Surrogate-model predictions for possibly hypothetical materials (not simulated directly):

When Ir5AuZn6 [#142] is calculated with ML-r2SCAN, the colour parameter L* is 79.